Learned estimates of DFT results for materials that may not exist.

Na2CdSnS4 [Pmn21] by ML-r²SCAN → mean lattice thermal conductivity with one isotope of each element at 300 K by the Boltzmann equation in r2SCAN 2.16 W/(m K)
AgPuP2Se6 [P-31c], (2-1-12) facet, from the bulk band edges by ML-r2SCAN+rVV10 → ionization energy 5.47 eV